Estimates from a network trained on simulations for known or invented materials (not calculations)

ML-r2SCAN run on BiNbReO6 (Pna21), (310) surface finished: surface energy = 0.97 J/m²
ML-r2SCAN run on AuPt₃Tl (P2₁/m), (112) facet finished: surface energy = 1.07 J/m²